Machine-learning estimates, not calculations

* Al3Sc(111) on TiAl-ended Ti3AlC(001) (antiperovskite structure): ML-r2SCAN+rVV10 (remark: this method has passed no lab check, and failed one on pairs that react) work of interfacial separation per unit area 2.53 J/m2
* YGa₂ (0001)/HfGe₂ (001) interface: ML-r2SCAN+rVV10 interface separation energy 2.35 J/m2
* ErSb (100)/Sb (011̄5) interface: ML-r2SCAN+rVV10 interface separation energy 0.53 J/m2
* AuSn (101̄0)/CaF₂ (111) interface: ML-r2SCAN+rVV10 (remark: this method failed a lab check: work of separation) interface separation energy 0.26 J/m2
* P42/mnm MnF2(100) on F-43m CdTe(100): ML-r2SCAN+rVV10 interface separation energy 0.33 J/m2
* ThTe (110)/B₁₃C₂ (011̄5) interface: ML-r2SCAN+rVV10 interface separation energy 3.05 J/m2
* Ta₂AlC (0001)/Hf₂Ge (211) interface: ML-r2SCAN+rVV10 interface separation energy 4.61 J/m2
* Mo(110) on LaB6(111) (calcium hexaboride structure): ML-r2SCAN+rVV10 (remark: this method has passed no lab check, and failed one on pairs that react) work of interfacial separation per unit area 3.34 J/m2
* Sr₂TiO₄ (001) with an Al (111) overlayer: ML-r2SCAN+rVV10 (remark: this method failed a lab check: a work of adhesion's change between two substrates) work of interfacial separation per unit area 1.07 J/m2
* PbO (100)/Sr₄P₂O (101) interface: ML-r2SCAN+rVV10 interface separation energy 0.55 J/m2
* Ni₃S₂ (101̄1)/HfRu (110) interface: ML-r2SCAN+rVV10 interface separation energy 2.97 J/m2
* Rb₂TeCl₆ (100)/GaF₃ (101̄4) interface: ML-r2SCAN+rVV10 interface separation energy 0.4 J/m2
* SnSe₂ (0001)/BaS₃ (101) interface: ML-r2SCAN+rVV10 interface separation energy 0.37 J/m2
* I4/mmm ZrAl3(101) on Cmcm Pd3S(111): ML-r2SCAN+rVV10 interface separation energy 4.42 J/m2
* TaB (101) with a TiN (001) overlayer: ML-r2SCAN+rVV10 (remark: this method has passed no lab check, and failed one on pairs that react) work of interfacial separation per unit area 2.11 J/m2
* P63mc CdS(0001)A on P-6m2 InSe(0001): ML-r2SCAN+rVV10 interface separation energy 0.28 J/m2
* MoGe₂ (101)/Pb (100) interface: ML-r2SCAN+rVV10 interface separation energy 1.65 J/m2
* Hf₃AlN (001)/AgGaTe₂ (101) interface: ML-r2SCAN+rVV10 (remark: this method failed a lab check: work of separation) interface separation energy 2.07 J/m2
* NdCd (110)/Cu₃TaSe₄ (110) interface: ML-r2SCAN+rVV10 (remark: this method failed a lab check: work of separation) interface separation energy 1.55 J/m2
* NaTmS₂ (101̄4)/ThOS (001) interface: ML-r2SCAN+rVV10 interface separation energy 1 J/m2
* Pd₃Te₂ (010)/ZnSnP₂ (110) interface: ML-r2SCAN+rVV10 (remark: this method failed a lab check: work of separation) interface separation energy 1.43 J/m2
* ThRh₃ (111)/YCu₅ (0001) interface: ML-r2SCAN+rVV10 interface separation energy 3.76 J/m2
* Fm-3m Ca(111) on I41md NbAs(101): ML-r2SCAN+rVV10 interface separation energy 2.49 J/m2
* TiSi (210)/Mo₂N (001) interface: ML-r2SCAN+rVV10 interface separation energy 2.98 J/m2